Estimates, from a fitted model

ML-estimated band gap [eV]:
Pb0.49Si0.51C: 1.31
La2Al0.033Ga0.297SbS5: 1.88
Cs2Y2Bi4Cl2O9: 3.04
CdGa4As4Te: 1.11
Ba0.01Ca2Cd0.99TeO6: 3.91
Cd3As1.16P0.84: 0.18
Cr(HO)2: 2.73
Ga0.7As1.3Te0.06: 1.16